compound & functional & remark & ΔE$_f$ [eV per atom] \\
\hline
S-As-Bi-Ge glass (23 at.% As, 20 at.% Bi and 6 at.% Ge, balance S) & ML-r2SCAN+D3 & a learned potential made the glass & -0.2 \\